Properties predicted by machine learning (not calculations):

| Formula | Space group | Case | Method | Remark | Result |
|---|---|---|---|---|---|
| Al2Ba3Si2 | Immm | - | ML-DFT (r2SCAN) | - | reflectance (450 nm) 43.1 % |
| P4/mmm TiAl(101) on I41/amd HfSiO4(101) | - | - | ML-r2SCAN+rVV10 | - | shortest distance across 1.99 Å |
| ordered SnTe0.75S0.25 | R-3m | - | ML-r2SCAN+rVV10 | - | cohesive energy 3.38 eV/atom |
| ErNaS2 | R-3m | (10-14) surface | ML-DFT (r2SCAN) | - | tensile surface stress averaged over directions 0.76 N/m |
| amorphous Ir5Fe4Zr | - | - | ML-DFT (r2SCAN) | a learned potential made the glass | mean coordination 12.0 |
| Cu4P | I-42m | - | ML-r2SCAN+rVV10 | - | zero point energy 32.2 meV/atom |
| Pd3Ce3Sb4 | I-43d | - | ML-r2SCAN+rVV10 | - | mean sound speed 2.32 km/s |
| Ga4Ni4Ag5 | I4/m | - | ML-DFT (r2SCAN) | - | Debye temperature 259 K |
| HfZr5Ni6 | Immm | - | ML-DFT (r2SCAN) | - | interband ε2 (1 eV) 35.6 |
| NaLi2LaP2 | P-3m1 | - | ML-r2SCAN shifted to the HSE06 gap | - | refractive index at long wavelengths 3.01 |
| Ga2CaGe2O8 | C2/c | - | ML-DFT (r2SCAN) | - | birefringence 0.033 |
| CuK3F6 | R-3m | - | ML-r2SCAN shifted to the HSE06 gap | - | refractive index at 589 nm (across c) 1.52 |
| Ni9Mg2Y | R-3m | - | ML-DFT (r2SCAN) | - | density 7.09 g/cm³ |
| GaYC3 | R-3m | - | ML-DFT (r2SCAN) | - | magnetic moment 0.000 μB per atom |
| TmPtF7 | P21/c | - | ML-hybrid DFT (HSE06) | 4f levels left out | predicted least direct gap 4.70 eV |
| Cs2MgTe2 | Ibam | - | ML-r2SCAN+rVV10 shifted to the HSE06 gap | - | efficiency of an ideal solar cell 0.5 μm thick by direct absorption 1.1 % |